Machine-learning estimates, not calculations

Compound  Method  Remark  Ideal work of separation [J/m2]
film of CoSn(0001) on VIr$_{3}$(111)  estimated r2SCAN+rVV10  -  5.3
film of Ag$_{3}$Sn(100) on PdCu$_{3}$(111)  estimated r2SCAN+rVV10  -  2.5
film of CoPt(100) on CuGaTe$_{2}$(110)  estimated r2SCAN+rVV10  this method failed a lab check: work of separation  2
film of TaRu(101) on IrO$_{2}$(100)  estimated r2SCAN+rVV10  -  5.2